However they are worded, all statements below give machine-learned estimates of the named method's results, not calculations or measurements. Some random noise has been added.

The predicted pair binding energy (neutral charge states, negative if unbound) for Pt substituting for Ge with In on the Ge sublattice as its nearest neighbour in SiGe, using ML-estimated HSE06, is 0.09 eV.
For the pair dissociation energy (energy needed to split the neutral pair into isolated neutral defects) of Cl at an interstitial site and one O atom in an interstitial position on neighbouring sites in silicon, ML-estimated HSE06 yields 0.3 eV.
With ML-estimated HSE06, the interstitial trapping energy for silicon containing an interstitial Ta atom attached to a vacancy with one In on neighbouring lattice sites (remark: all defects neutral) is 2.78 eV.
With exchange and correlation described by ML-estimated HSE06, the pair binding energy (neutral charge states, negative if unbound) for the nearest-neighbour pair of Cr at an interstitial site and one Ti atom in place of a host Si atom in silicon is 1.6 eV.
Density functional theory with ML-estimated HSE06 puts the binding energy (separated minus paired, all defects neutral) for Cu substituting for Ge adjacent to the Ni_Si substitutional defect in SiGe, ordered as zinc blende (the real alloy is random) at about 0.3 eV.
ML-estimated HSE06 binding energy (drop in energy from two distant neutral defects to one neutral pair) for Fe on a host lattice site in the first coordination shell of substitutional Se in silicon: about 2.15 eV.
System: the 1NN complex of one Si atom in place of a host Ge atom with an extra Li atom between lattice sites in Ge; functional: ML-estimated HSE06; neutral complex binding energy: 0.4 eV.
For a system consisting of the nearest-neighbour pair of La substituting for Ge and Ca at a site normally held by Ge in SiGe (F-43m), the ML-estimated HSE06 neutral-pair binding energy (positive when the pair is more stable than its separate neutral parts) is about 2.1 eV.
The table lists the ML-estimated HSE06 binding energy for a single Mg atom replacing Si as a nearest neighbour of Ga substituting for Si in silicon (remark: all defects neutral) as 0.8 eV.
Turning to the nearest-neighbour pair of Zr substituting for Si and a single Nb atom replacing Si in SiGe, ordered as zinc blende (the real alloy is random), the ML-estimated HSE06 neutral-pair binding energy (positive when the pair is more stable than its separate neutral parts) amounts to 0.5 eV.
Turning to SiGe, ordered as zinc blende (the real alloy is random) containing a single La atom replacing Ge and F substituting for Si as nearest neighbours, the ML-estimated HSE06 pair binding energy (neutral charge states, negative if unbound) amounts to about 4.01 eV.
We consider one Zr atom in an interstitial position trapped by the Al3V complex in Ge (Fd-3m), for which the ML-estimated HSE06 sequential binding energy (energy with which the preformed neutral cluster holds one further neutral interstitial) is 2.3 eV.
What does ML-estimated HSE06 give for the defect-defect binding energy of interstitial Nb paired with a substitutional Al atom at nearest-neighbour distance in Si (Fd-3m) (remark: all defects neutral)? 1.7 eV.
[ML-estimated HSE06] The pair binding energy (energy of the isolated neutral defects minus that of the neutral pair) for substitutional Pt on the Si site directly beside Be at a site normally held by Ge in SiGe is 0.4 eV.
With the ML-estimated HSE06 functional, the complex binding energy (sum of the two neutral formation energies minus that of the neutral pair) for SiGe, ordered as zinc blende (the real alloy is random) containing interstitial Na and the Hf_Ge substitutional defect as nearest neighbours works out to about 0.8 eV.
For the total neutral-cluster binding energy of the vacancy-dopant cluster MgGe3V in silicon, ML-estimated HSE06 yields about 3.9 eV.
Our ML-estimated HSE06 estimate of the interstitial trapping energy (energy before capture minus energy after, neutral charge states throughout) for Nb at an interstitial site added to a complex of one vacancy and four S on adjoining lattice sites in germanium is 2.1 eV.
